ML estimates for known or invented materials:

ML-r2SCAN with HSE06 band edges run on C11H10BrNO2 (space group P2_1), hydrogen on the nitrogen site, in the growth that favours it most (remark: further charges may be stable) finished: defect formation enthalpy with the Fermi energy at midgap = 0.86 eV